- a-GeSeS (atomic ratio Ge:Se:S = 21:37:42): an ML model of a learned potential dens. 3.1 g/cc